Calculated results with some random noise added

| formula | symmetry | system | theory | remark | result |
|---|---|---|---|---|---|
| 4H-SiC | P63mc | complex of a single N atom replacing C and one H atom in an interstitial position at nearest-neighbour separation | approximate HSE06 | - | binding energy (positive if they attract) (N_C(+1) + H_i(+1) → N_C–H_i(+2)) -0.21 eV |
| zinc-blende GaAs | - | Ga vacancy beside substitutional O on the As sublattice | approximate HSE06 | v_Ga can rearrange into a lower defect | binding energy with the Fermi level at mid-gap 1.82 eV |
| m-HfO2 | - | Mg occupying one Hf site as a nearest neighbour of H at an interstitial site | approximate HSE06 | - | neutral binding energy 4.59 eV |
| corundum (Al2O3) | - | one Mg atom in place of a host Al atom in the first coordination shell of Zn substituting for Al | approximate HSE06 | - | fixed-charge binding energy for Mg_Al(0) + Zn_Al(+1) → Mg_Al–Zn_Al(+1) 0.26 eV |
| sphalerite-type CdTe | - | As substituting for Te paired with Ga on the Cd site | approximate HSE06 | - | binding energy, neutral complex from neutral partners 1.85 eV |
| β-Ga2O3 | - | one Hf atom in place of a host Ga atom paired with the V_Ga defect at nearest-neighbour distance | approximate HSE06 | Hf_Ga–v_Ga can rearrange into a lower defect; the host may rearrange around v_Ga(-2); v_Ga can rearrange into a lower defect | binding energy with the Fermi level at mid-gap 1.54 eV |
| HfSiO4 | I41/amd | complex of P on the Si site and an extra, interstitial H atom | approximate HSE06 | - | binding energy (attraction positive) for P_Si(+1) + H_i(+1) → P_Si–H_i(+2) -0.17 eV |
| h-BN | P63/mmc | complex of B at a N site and O on the N site | approximate HSE06 | - | energy released by the reaction B_N(-1) + O_N(+1) → B_N–O_N(0) 1.97 eV |
| cubic Sc2O3 | - | F on O's site next to F on O's site | approximate HSE06 | - | fixed-charge binding energy for F_O(0) + F_O(0) → F_O–F_O(0) 0.22 eV |
| diamond cubic Si | Fd-3m | nearest-neighbor pair of a C interstitial and an Al atom occupying a Si site | approximate HSE06 | Al_Si–C_i can rearrange into a lower defect | energy released by the reaction Al_Si(-1) + C_i(+1) → Al_Si–C_i(0) 1.21 eV |
| crystalline InGaZnO4, with Ga and Zn ordered in rows | - | interstitial fluorine beside substitutional tin on the indium sublattice | approximate HSE06 | Sn_In–F_i(+1) is lower with its parts further apart; the host may rearrange around Sn_In–F_i(+1); Sn_In–F_i can rearrange into a lower defect; F_i can rearrange into a lower defect | binding energy associated with Sn_In(+1) + F_i(0) → Sn_In–F_i(+1) -0.49 eV |
| cubic In2O3 | - | Zr on the In sublattice with the N_O substitutional defect as its nearest neighbour | approximate HSE06 | N_O–Zr_In(+3) has rearranged away from the named sites | binding energy (positive if they attract) (N_O(+2) + Zr_In(+1) → N_O–Zr_In(+3)) -0.1 eV |
| molybdenite (MoS2) | P63/mmc | complex of the Mo vacancy and a V_Mo vacancy | approximate HSE06 | v_Mo–v_Mo can rearrange into a lower defect | binding energy (positive if they attract) (between neutral defects) 2.87 eV |
| HfZrO4 | Pc | Y_Zr substitutional defect and an empty O lattice site side by side, an ordered alloy | approximate HSE06 | - | binding energy of the complex formed via Y_Zr(-1) + v_O(-2) → Y_Zr–v_O(-3) -0.24 eV |
| quartz (SiO2) | P3221 | complex of substitutional germanium on the silicon sublattice and a potassium atom at an interstitial site | approximate HSE06 | - | binding energy (positive if they attract) (Ge_Si(0) + K_i(+1) → Ge_Si–K_i(+1)) 0.16 eV |
| hexagonal GaN | - | complex of one B atom in place of a host Ga atom and a single C atom replacing N at nearest-neighbour separation | approximate HSE06 | B_Ga–C_N(+4) has rearranged away from the named sites; the host may rearrange around C_N(+3) | complex binding energy for total charge +4 2.51 eV |
| C | Fd-3m | nearest-neighbour configuration of Mg substituting for C and the C_i defect | approximate HSE06 | Mg_C–C_i(0) has rearranged away from the named sites | binding energy, neutral complex from neutral partners 4.93 eV |
| rutile GeO2 | P42/mnm | Sb substituting for Ge beside Sb substituting for Ge | approximate HSE06 | - | neutral-state association energy -0.47 eV |
| rhombohedral LaAlO3 | - | N on O's site next to interstitial H | approximate HSE06 | - | pair binding energy (N_O(+4) + H_i(+1) → N_O–H_i(+5)) -0.27 eV |
| monoclinic ZrO2 | - | complex of N at a site normally held by O and the C_O substitutional defect at nearest-neighbour separation | approximate HSE06 | C_O–N_O(+7) may not be converged; C_O(+6) may not be converged; a level of C_O–N_O may be missing | pair binding energy at total charge +7 0.26 eV |
| SiGe, ordered as zinc blende (the real alloy is random) | - | P on Ge's site next to a vacancy of Si | approximate HSE06 | - | association energy for P_Ge(+1) + v_Si(-1) → P_Ge–v_Si(0) 0.87 eV |
| CuAu-type InGaAs2 | - | Te_As-H_i complex, an ordered alloy | approximate HSE06 | the host may rearrange around Te_As–H_i(0) | E_B (neutral) 0.11 eV |
| cubic Y2O3 | Ia-3 | Ge_Y-Hf_Y complex | approximate HSE06 | - | pair binding energy at total charge 0 0.5 eV |
| wurtzite AlN | - | N_i-N_i complex | approximate HSE06 | - | binding energy (positive if they attract) (Fermi level at mid-gap) 1.51 eV |